# Surrogate-model predictions for materials that may not exist (not first-principles results)

crystal; space group; theory; remark; result
S46Au26I6; R-3m; ML-r2SCAN+rVV10; -; E_form 0.0 eV per atom
AlAs0.3125Sb0.6875/In0.25Al0.75As, strained to In0.6875Al0.3125P (001); -; ML-HSE06 + SOC; this method failed a lab check; VBM of AlAs0.3125Sb0.6875 relative to In0.25Al0.75As 0.8 eV